Surrogate-model predictions for possibly hypothetical materials:

ML-r²SCAN shifted to the HSE06 gap run on Zr(SeO4)2 (Pnma) finished: Abbe number = 39.8
ML-r²SCAN+rVV10 shifted to the HSE06 gap run on B₂₂H₂₀CdN₆O₁₀ (P-1, no. 2) finished: Abbe number = 37.9
ML-r²SCAN+rVV10 shifted to the HSE06 gap run on C2H6CsNO4Se2 (P21/c) finished: Abbe number = 37.9
ML-r²SCAN+rVV10 shifted to the HSE06 gap run on Lu₂SrSe₄ (Cccm, no. 66) finished: Abbe number = 12.1
ML-r²SCAN shifted to the HSE06 gap run on Cu₃In₂S₆O₁₈ (P2₁/c, no. 14) finished: Abbe number = 18.2
ML-r²SCAN shifted to the HSE06 gap run on YRhB₂O₆ (P2/c, no. 13) finished: Abbe number = 26.9
ML-r²SCAN shifted to the HSE06 gap run on AlScGeO₅ (Pbam, no. 55) finished: Abbe number = 52.9
ML-r²SCAN+U shifted to the HSE06 gap run on MnNiF₄ (I4₁md, no. 109) finished: Abbe number = 53.9